At the ML-r2SCAN+rVV10 level, Tb$_{3}$CuSiS$_{7}$ [P6$_{3}$, No. 173] shows a hole effective mass of 1.40 m₀.
According to ML-r2SCAN+rVV10 with HSE06 band edges, the TiSi$_{2}$(111) (Fddd)/hexagonal GaN(0001)A interface, coincidence cell 3 (remark: this method failed a lab check) has a Schottky barrier Φ$_{n}$ of 0.89 eV.
At the ML-HSE06 hybrid DFT level, Cd$_{3}$GeO [R-3m, No. 166] shows a predicted electronic band gap of 0.00 eV.
According to ML-HSE06 hybrid DFT, Si$_{3}$Ag$_{8}$CS$_{12}$ [Cc, No. 9] has a high-frequency dielectric constant of 5.82.
At the ML-r2SCAN meta-GGA level, amorphous Co65W26P9 (remark: a learned potential made the glass) shows a mass density of 12.27 g/cm^3.
According to ML-r2SCAN meta-GGA, amorphous Y53Si47 oxide (remark: a learned potential made the glass) has a ΔE$_{f}$ of -3.40 eV per atom.
According to ML-r2SCAN+rVV10, BiSb$_{3}$S$_{6}$ [R3m, No. 160] (at 300 K) has a κ$_{lat}$ without phonon-isotope scattering of 1.29 W/m-K.
At the ML-r2SCAN meta-GGA level, non-crystalline La$_{0.55}$Ta$_{0.26}$Si$_{0.19}$O$_{1.855}$ (remark: a learned potential made the glass) shows a DC dielectric constant of 18.9.